Neural-network predictions for materials that may not exist.

According to ML-r2SCAN + SOC, SbB3O6 in No. 173 has a magnitude of the conduction-band spin splitting of 15 meV.
At the ML-r2SCAN + SOC level, Li2BeF4 in P21/c shows a magnitude of the conduction-band spin splitting of 0 meV.
At the ML-r2SCAN + SOC level, AgP4N7 in No. 31 shows a magnitude of the conduction-band spin splitting of 0 meV.
At the ML-r2SCAN + SOC level, Tl22H14Br21Cl3 in No. 99 shows a magnitude of the conduction-band spin splitting of 14 meV.